Estimates from a network trained on simulations for materials that may not exist

formula; functional; remark; work of separation with slabs frozen at the interface geometry [J m-2]
NbSi3 on amorphous Al2O3 with 7 O/nm² between them; ML-r2SCAN meta-GGA; a learned potential made the glass; 2.1
Pb3Ga on amorphous ZrO2; ML-r2SCAN meta-GGA; a learned potential made the glass; 0.3